A fitted model's guesses for real and hypothetical materials (not first-principles results):

cubic AlFeCo2 (Fm-3m, #225); ML-r²SCAN (remark: without LO-TO splitting); highest phonon wavenumber at q = 0 (without LO–TO splitting): 351 1/cm
tetragonal Sn2CuZnS4 (P4/nbm, #125); ML-DD-RSH-CAM with spin-orbit coupling; estimated band gap: 0.78 eV
amorphous Hf79Co14In7 oxide; ML-r²SCAN (remark: a learned potential made the glass); total dielectric constant (electronic + ionic): 18.8
Tb2Zr3Cr10Si5C5 (P3m1), (0001) surface; ML-BEEF-vdW, on RPBE's structures; BEEF-vdW oxygen adsorption energy E_ads: -2.24 eV
Mg3Cd3B4S12 (R3); ML-r2SCAN+rVV10, quasi-harmonic to first order; r²SCAN orientation-averaged coefficient of linear thermal expansion at 300 K: 5.4 10⁻⁶/K
Li2Al2W3TeO16 (P2); ML-r²SCAN; electronic part of the relative permittivity at the r²SCAN level: 4.24
(100)-oriented orthorhombic WSrBaO5 surface (Pnma, #62), from the bulk band edges; ML-HSE; ionisation energy: 6.43 eV
rhombohedral VCuAsS (R3m, #160); ML-r²SCAN (remark: without LO-TO splitting); highest phonon wavenumber at q = 0 (without LO–TO splitting): 380 1/cm